Calculated results with some random noise added

Calculations on Ar migration by the interstitial mechanism in LaAlO3 [R-3c] (rhombohedral, charge 0) with approximate HSE06 yield a migration barrier for 3D percolation of 0.72 eV.